Surrogate-model predictions

We ran estimated HSE06 on interstitially diffusing Sb in the +1 charge state in ZnS (space group F-43m) (zinc-blende) and found that its rate-limiting migration barrier is 0.77 eV.

We ran estimated r2SCAN on interstitial Pd diffusion in ZnO (space group P63mc) (wurtzite, charge +2) and found that its migration enthalpy is 0.98 eV.

We ran ML-predicted HSE06 on the +1 state of Re_Ga–V_Ga pair in GaAs (space group F-43m) (zinc-blende) and found that its hopping barrier for long-range diffusion is 2.47 eV.

When S(O) diffusing via V(O) in the -2 charge state in SiO2 (α-quartz) is calculated with estimated r2SCAN, the migration energy is 4.97 eV.

We ran estimated r2SCAN on vacancy-mediated C diffusion in HfO2 (space group P21/c) (monoclinic, on O's site, paired with a vacancy of O, charge +2) and found that its migration barrier is 2.39 eV.

We ran ML-estimated HSE06 on the interstitial P atom, q = +1 in anatase TiO2 and found that its activation energy for migration is 1.44 eV.

We ran ML-estimated r2SCAN on the Ag_Al–V_Al complex with charge -5 in α-Al2O3 and found that its diffusion barrier is 2.31 eV.

When Ta_Ca + V_Ca complex in charge state -2 in CaF2 (space group Fm-3m) (fluorite-type) is calculated with estimated HSE06, the migration barrier is 2.44 eV.

When Mn migration by the interstitial mechanism in InP (space group F-43m) (zinc-blende, charge +1) is calculated with ML-r2SCAN, the migration barrier is 0.66 eV.

When the 0 state of vacancy-mediated Fe_Si (V_Si partner) in 4H-SiC is calculated with ML-estimated HSE06, the migration energy is 5.31 eV.

When Cd in interstitial configuration carrying total charge +2 in Hf0.5Zr0.5O2 in hafnia's polar orthorhombic form, with Hf and Zr in alternate (001) planes is calculated with ML-estimated r2SCAN, the migration barrier is 1.65 eV.

When Zr_int in charge state +4 in GaN (space group P63mc) (wurtzite) is calculated with ML-r2SCAN, the migration enthalpy is 1.74 eV.

When Cu_i [+2] in BN (space group P63/mmc) (hexagonal) is calculated with estimated HSE06, the activation energy for migration is 0.31 eV.

When mobile interstitial Re, q = +1 in Ge (space group Fd-3m) (diamond-cubic) is calculated with ML-estimated r2SCAN, the migration energy is 1.01 eV.

We ran ML-estimated HSE06 on migration of interstitial Ti in InGaAs2 (space group P-4m2) (ordered zinc-blende, charge +3) and found that its activation energy for migration is 1.29 eV.

When interstitial Sb [+3] in rhombohedral YOF is calculated with ML-predicted r2SCAN, the long-range migration barrier is 1.94 eV.